# Neural-network predictions for materials that may not exist (not first-principles results)

ML-r2SCAN run on non-crystalline AlYBON (18.6 at.% Al, 12.4 at.% Y, 10.3 at.% B, 52.3 at.% O and 6.5 at.% N) (remark: a learned potential made the glass) finished: static relative permittivity = 10.7